- NpV4Cr2GaTe12 (space group C2/m): ML-r2SCAN+rVV10 resistivity times mean free path along worst axis 166 ×10⁻¹⁶ Ω m²
- Sc4MgRu5 (space group P4/mmm): ML-r2SCAN resistivity times mean free path along worst axis 11.3 ×10⁻¹⁶ Ω m²